InGaSb₂(100) [zincblende (110)] on top of As₂Te₃(001) by ML-r2SCAN+rVV10 with HSE06 band edges -> ΔEv (InGaSb₂ relative to As₂Te₃) 0.37 eV
SrCl₂(110) on top of SrCN₂(112̄0) by ML-r2SCAN+rVV10 with HSE06 band edges -> ΔEv (SrCl₂ relative to SrCN₂) -2.08 eV
R-3m Ba3P2O8(0001) on F-43m GaAs(111)A, fit 3 by ML-r2SCAN+rVV10 with HSE06 band edges -> ΔEv (Ba₃P₂O₈ relative to GaAs) -3.37 eV
BPO₄(100) on top of InN(112̄0) by ML-r2SCAN+rVV10 with HSE06 band edges -> ΔEv (BPO₄ relative to InN) -4.30 eV
MgAl₂O₄(111) on top of CaCd₂Sb₂(0001) by ML-r2SCAN+rVV10 with HSE06 band edges -> ΔEv (MgAl₂O₄ relative to CaCd₂Sb₂) -3.53 eV
SnO(001) on top of InGaZnO₄(112̄0) by ML-r2SCAN+rVV10 with HSE06 band edges -> ΔEv (SnO relative to InGaZnO₄) 2.04 eV
P-3m1 SrZn2P2(0001) on C2/c Ta2O5(110) by ML-r2SCAN+rVV10 with HSE06 band edges -> ΔEv (SrZn₂P₂ relative to Ta₂O₅) 2.88 eV
SrTiN₂(001) on top of 6H SiC(101̄0) by ML-r2SCAN+rVV10 with HSE06 band edges -> ΔEv (SrTiN₂ relative to SiC) -0.01 eV